| Crystal | Space group | Theory | Result |
|---|---|---|---|
| O15Pb5Ti2Zr3 | Cm, #8 | ML-r²SCANh | ion-clamped dielectric constant 5.5 |
| BiBa2VO6 | C2 | ML-hybrid DFT (HSE06) | ion-clamped dielectric constant 3.7 |
| AlF8InMg2 | Pnnm, #58 | ML-DFT (r2SCAN) | ion-clamped dielectric constant 2.4 |
| F3InLi | P-1, #2 | ML-hybrid DFT (HSE06) | ion-clamped dielectric constant 2.7 |
| FrSbO(OH)4 | P-1 | ML-hybrid DFT (HSE06) | ion-clamped dielectric constant 2.6 |
| BiGaF8 | C2/m | ML-DFT (r2SCAN) | ε∞ (r2SCAN) 2.4 |
| Ba3Sr3Mg2Ta2Nb2O18 | P-1 | ML-DFT (r2SCAN) | ε∞ (r2SCAN) 4.4 |
| ordered Sn0.25Ge2.75N4 | Pm, #6 | ML-hybrid DFT (HSE06) | ion-clamped dielectric constant 4.8 |
| GaIn4P5 | Imm2 | ML-DFT (r2SCAN) | ion-clamped dielectric constant 10 |
| AgFeF4 | P21/c | ML-HSE06, on the structure from r²SCAN+U | ion-clamped dielectric constant 2.7 |
| LiCrO2 | P63/mmc | ML-hybrid DFT (HSE06) | ion-clamped dielectric constant 4.2 |
| ZnInAsTe | R3m | ML-HSE06, on the structure from r²SCANh | high-frequency dielectric constant (HSE06) 9 |
| EuF8HfLi2 | I-4, #82 | ML-DFT (r2SCAN) | ion-clamped dielectric constant 2.6 |
| Mn3Se6Si2 | P-31c, #163 | ML-r²SCAN+rVV10 and HSE06 | ion-clamped dielectric constant 7.1 |
| B2BaO5Zn | C2, #5 | ML-DFT (r2SCAN) | ε∞ (r2SCAN) 2.9 |
| BaGa2Se4 | Fddd, #70 | ML-r²SCAN and r²SCAN+rVV10 | ion-clamped dielectric constant 5.5 |
| Br2Zr | R-3m, #166 | ML-r²SCAN and r²SCAN+rVV10 | ion-clamped dielectric constant 9 |
| Y2SnTe4 | R-3m | ML-DFT (r2SCAN) | ε∞ (r2SCAN) 10 |
| CaMg9O10 | P-1, #2 | ML-HSE06, on the structure from r²SCAN+U | ion-clamped dielectric constant 3.0 |
| Ca2O4Ti | Pbam, #55 | ML-DFT (r2SCAN) | ε∞ (r2SCAN) 4.3 |
| K2PaTe3 | C2/m, #12 | ML-r²SCANh | ion-clamped dielectric constant 5.0 |
| AtCa2Sb | R-3m, #166 | ML-hybrid DFT (HSE06) | ion-clamped dielectric constant 6.5 |
| AlBeCr2In2O10 | P-1, #2 | ML-DFT (r2SCAN) | ε∞ (r2SCAN) 6.2 |
| As2K5O8Rb | C2/c, #15 | ML-hybrid DFT (HSE06) | ion-clamped dielectric constant 2.4 |
| K2NbO6V | P1, #1 | ML-DFT (r2SCAN) | ion-clamped dielectric constant 3.6 |
| BaCsP | F-43m, #216 | ML-DFT (r2SCAN) | ε∞ (r2SCAN) 5.8 |
| P2S6Ti | P42/m, #84 | ML-DFT (r2SCAN) | ε∞ (r2SCAN) 6.8 |
| P2S7 | P-1, #2 | ML-hybrid DFT (HSE06) | ion-clamped dielectric constant 4.7 |
| Y2MgIrO6 | P21/c | ML-hybrid DFT (HSE06) | ion-clamped dielectric constant 4.8 |
| CsCuF5K2 | P4/mbm, #127 | ML-DFT (r2SCAN) | ion-clamped dielectric constant 2.3 |
| AlK3P4Sr3 | P63mc, #186 | ML-r²SCAN and r²SCAN+rVV10 | ion-clamped dielectric constant 5.8 |
| CdRbS3Y | Cmcm, #63 | ML-r²SCAN and r²SCAN+rVV10 | ion-clamped dielectric constant 4.5 |